Machine-learning estimates for materials that may not exist (not first-principles results)

When amorphous W64Zr23Ni13 is calculated with ML-r2SCAN meta-GGA (remark: a learned potential made the glass), the formation energy E_f is 0.26 eV per atom.
We ran an ML model of the study of adsorption in HSE06+D4 (starting from r²SCAN+rVV10's structures) on a Ga2SiO5(1 0 -4) slab [P21/c] and found that its CO adsorption energy (HSE06+D4) is -0.66 eV.
When the interface between crystalline ZrNbN2 and amorphous ZrO2, with 7 interfacial O atoms per nm² is calculated with ML-r2SCAN meta-GGA (remark: a learned potential made the glass), the ideal work of separation with unrelaxed surfaces is 4.76 J m-2.
We ran ML-r²SCAN+D4 on Li7Zn8N8 [F-43m] and found that its ΔEf is -0.33 eV per atom.
When Fm-3m Co2FeAl(100) on P-4m2 AlGaAs2(100) [zincblende (110)] is calculated with ML-r²SCAN+rVV10 (remark: this method failed a lab check), the work of separation is 2.71 J m-2.
When Ag4GaTa3O12 [P21/m] is calculated with ML-r2SCAN meta-GGA, the ΔEf is -1.90 eV per atom.
When the (010) surface of W2S [Cmcm] is calculated with ML-r²SCAN+D4, the E_surf is 0.17 J m-2.
When SiSrON glass (27.2 at.% Si, 11.1 at.% Sr, 53.6 at.% O and 8 at.% N) is calculated with ML-r²SCAN+rVV10 (remark: a learned potential made the glass), the modulus of elasticity in tension is 74 GPa.
We ran ML-r2SCAN meta-GGA on silicon hafnium lanthanum oxide glass (Hf/(Si+Hf+La) = 0.45, La/(Si+Hf+La) = 0.08) (remark: a learned potential made the glass) and found that its zero-frequency dielectric constant is 10.4.
We ran ML-r²SCAN+rVV10 on the SrHCl(001) [P4/nmm]/La2O2Te(101) [I4/mmm] interface (remark: this method failed a lab check) and found that its work of separation is 0.33 J m-2.
When ZnLiKS2 [I-4m2] is calculated with ML-HSE06 with spin-orbit coupling where it matters, averaged at 300 K, over all directions, the avg. mh* at the HSE06 level is 1.17 mₑ.
We ran an ML model of the study of adsorption in HSE06 (starting from r²SCAN's structures) on a W3Si4(1 1 4) slab [I4/mmm] and found that its HSE06 ΔE_ads(S) is -2.00 eV.